Predictions of a model fitted to DFT for possibly hypothetical materials (not calculations)

[ML-r²SCAN with HSE06 band edges] SrTeO3 (P-1), Fe on Sr's site, in the growth that favours it most (remark: further charges may be stable): formation energy at the VBM for charge state +2 = -1.0 eV
[ML-r²SCAN+rVV10] Si2N2O(100) [Cmc2_1] deposited on SnO2(101) [P4_2/mnm]: shortest interatomic distance across the interface = 1.7 angstrom
[ML-r²SCAN] K3In2Ga8Fe6Ni3 (Cmcm): hyperbolic bandwidth = 0.00 eV
[ML-r²SCAN with HSE06's shift] amorphous W63Hf26Al11 oxide (remark: a learned potential made the glass; this method failed a lab check): real part of the refractive index at 633 nm = 1.88